{"compound": "Ba₀.₅Ca₀.₅Zr₀.₇₅Sn₀.₂₅O₃/PbZrO₃ heterostructure, pseudomorphic on BaTiO₃(001)", "method": "an ML model of a dielectric-dependent hybrid + SOC", "remark": "this method failed a lab check", "Ec(second layer) - Ec(first layer) [eV]": -1.50}
{"compound": "InAs/In₀.₅₆₂₅Ga₀.₄₃₇₅As₀.₃₁₂₅Sb₀.₆₈₇₅ heterostructure, pseudomorphic on GaSb(001)", "method": "ML-HSE06 + SOC", "remark": "this method failed a lab check", "Ec(second layer) - Ec(first layer) [eV]": 0.47}
{"compound": "ZrTa3N3", "space_group": "Cm", "system": "(101) surface", "method": "ML-r2SCAN meta-GGA", "specific surface energy [J/m²]": 2.21}
{"compound": "amorphous SiO2/HfO2 with an oxide layer of 75% Sr and 25% Ce", "method": "ML-r2SCAN meta-GGA", "remark": "a learned potential made the glass; this method failed a lab check; the HfO2 is largely crystalline", "change in threshold voltage [V]": -0.912}
{"compound": "LaPt₅/ZnO(0001) interface", "method": "ML-r2SCAN meta-GGA", "γ_int [J/m²]": 0.04}
{"compound": "EuKRb₂Cl₆", "space_group": "C2/c", "method": "ML-r2SCAN+rVV10", "effective mass of a hole (m*h) [m0]": 9.6}
{"compound": "Ti₂InSiN₅", "space_group": "P4/nmm", "method": "ML-r2SCAN meta-GGA", "formation energy per atom [eV atom⁻¹]": -1.06}
{"compound": "Pb₃GaPd₄Y₂", "space_group": "P-4m2", "method": "ML-r2SCAN meta-GGA", "predicted Eg [eV]": 0.00}